Machine-learning estimates (not simulated directly):

When In_Gd in YGdRb2O4 [P-3m1] is calculated with an ML model of the study of a defect (r²SCAN, against HSE06's band edges) (remark: further charges may be stable), the defect formation energy (DFE) with EF at the center of the band gap, under defect-favoring growth conditions is 0.50 eV.